Calculated results with some random noise added

We ran approximate HSE06 on the Se_Si-H_i complex in silicon and found that its distance of the +1/0 level below the conduction band is 0.29 eV. When W on Hf's site next to Zr on Hf's site in monoclinic HfO2 is calculated with approximate HSE06, the binding energy (attraction positive) for W_Hf(+1) + Zr_Hf(0) → W_Hf–Zr_Hf(+1) is 0.33 eV. When a Cl atom occupying an O site paired with an In atom occupying a Zn site in wurtzite ZnO is calculated with approximate HSE06, the binding energy for all-neutral constituents is -0.86 eV. When N on the O sublattice with one Zn atom in place of a host Ga atom as its nearest neighbour in InGaZnO4 (P2/m) (an ordered alloy) is calculated with approximate HSE06, the binding energy (positive if they attract) (N_O(-1) + Zn_Ga(-1) → N_O–Zn_Ga(-2)) is -0.84 eV. When Ca on Al's site next to O on N's site in wurtzite AlN (P63mc) is calculated with approximate HSE06, the energy of the +1/0 transition above the valence band top is 0.62 eV. When C on Al's site next to Ge on Al's site in sapphire (Al2O3) is calculated with approximate HSE06, the ε(+2/+1) above the valence band maximum is 3.68 eV. We ran approximate HSE06 on one Ca atom in place of a host Zr atom and C at a site normally held by O side by side in monoclinic ZrO2 and found that its pair binding energy at total charge -4 is -1.24 eV. When a complex of lanthanum substituting for zirconium and yttrium substituting for zirconium in HfZrO4 (Pc) (an ordered alloy) is calculated with approximate HSE06, the pair binding energy (La_Zr(-1) + Y_Zr(-1) → La_Zr–Y_Zr(-2)) is 0.24 eV. When the 0 state of Ge(i) in Y2O3 (bixbyite) is calculated with approximate HSE06, the kinetic barrier to long-range diffusion (in all three dimensions) is 0.84 eV. When Zr at a Si site next to a vacancy on the Si site in α-quartz SiO2 is calculated with approximate HSE06 (remark: Zr_Si–v_Si can rearrange into a lower defect), the binding energy of the neutral pair is 2.43 eV. We ran approximate HSE06 on Al on the B sublattice immediately neighbouring O substituting for N in h-BN and found that its binding energy of the neutral pair is 2 eV. We ran approximate r2SCAN on the -1 state of mobile interstitial Sb in wurtzite GaN (remark: In r2SCAN a form with the displaced host atom further from the guest, or the host further rearranged, lies up to 0.3 eV below the lowest compact form) and found that its migration barrier (within the (0 0 1) plane) is 2.78 eV. When B on the Si sublattice with a single Mg atom replacing Si as its nearest neighbour in 4H-SiC is calculated with approximate HSE06 (remark: B_Si–Mg_Si can rearrange into a lower defect), the binding energy (positive if they attract) (B_Si(-1) + Mg_Si(-2) → B_Si–Mg_Si(-3)) is -0.23 eV. When N on O's site next to a vacancy of O in quartz-type GeO2 is calculated with approximate HSE06 (remark: N_O–v_O(-1) has rearranged away from the named sites), the binding energy (positive if they attract) (N_O(-1) + v_O(0) → N_O–v_O(-1)) is 0.48 eV. When the O monovacancy next to F on the O sublattice in rhombohedral LaAlO3 is calculated with approximate HSE06, the Fermi-level-dependent binding energy at the valence band's top is -0.85 eV. We ran approximate r2SCAN on the Br interstitial in charge state +1 in ZnS (zinc-blende) and found that its migration barrier (in all three dimensions) is 0.85 eV.